| Formula | Space group | Method | Result |
|---|---|---|---|
| Ti$_{7}$C$_{4}$NO | Fmmm | ML-DFT (r2SCAN) | mean linear thermal expansion at 300 K 6 ppm/K |
| Ac$_{4}$Sc$_{3}$CrO$_{12}$ | Im$\bar{3}$m | ML-r2SCAN, quasi-harmonic to first order | mean linear thermal expansion at 300 K by r2SCAN 9 10⁻⁶/K |
| MgYBiSe$_{4}$ | P2/m | ML-r2SCAN, quasi-harmonic to first order | mean linear thermal expansion at 300 K by r2SCAN 13 10⁻⁶/K |
| Ac$_{2}$Sb$_{3}$O$_{9}$H$_{3}$ | Pnma | ML-r2SCAN, quasi-harmonic to first order | mean linear thermal expansion at 300 K by r2SCAN 14 10⁻⁶/K |